Properties predicted by machine learning for materials that may not exist.

Compound & Space group & Functional & Result \\
\hline
CoNi$_{6}$Au & No. 123 & ML-r²SCAN & plasma energy 6.1 eV \\
Ba$_{3}$MgIn$_{4}$ & No. 123 & ML-r²SCAN & plasma energy 3.7 eV \\
BaMgSb$_{2}$ & No. 81 & ML-r2SCAN+rVV10 & plasma energy 1.6 eV \\
RbIn$_{3}$Ta$_{3}$WO$_{12}$ & No. 166 & ML-r²SCAN & plasma energy 2.0 eV \\
Mg2Ag3Br4 & C2/m & ML-r²SCAN & plasma energy 3.1 eV \\
Nb$_{2}$VFe$_{2}$Pd & No. 131 & ML-r²SCAN & plasma energy 2.6 eV \\
Ag$_{2}$Pt$_{2}$O$_{7}$ & No. 227 & ML-r²SCAN & plasma energy 1.6 eV \\
Cr3Ni3Pd & C2/m & ML-r²SCAN & plasma energy 2.2 eV \\
Y$_{5}$Ga$_{2}$Bi & No. 140 & ML-r²SCAN & plasma energy 1.8 eV \\
Nb$_{2}$VCu$_{3}$Mo$_{3}$Au$_{2}$ & No. 10 & ML-r²SCAN & plasma energy 3.6 eV \\
F$_{2}$Pd$_{6}$GeB & No. 166 & ML-r²SCAN & plasma energy 3.3 eV \\
La2NiAl8 & P4/mmm & ML-r2SCAN, from the Fermi surface & mean intraband plasma frequency 4.4 eV \\
Mg$_{2}$NiGe$_{8}$Ru & No. 38 & ML-r²SCAN & plasma energy 3.8 eV \\
Th2Si6Ni5Ru5 & P42/nnm & ML-r²SCAN & plasma energy 2.5 eV \\
Rh$_{2}$VGe & No. 164 & ML-r²SCAN & plasma energy 3.1 eV \\
Y$_{2}$RuAl$_{3}$ & No. 178 & ML-r²SCAN & plasma energy 2.6 eV \\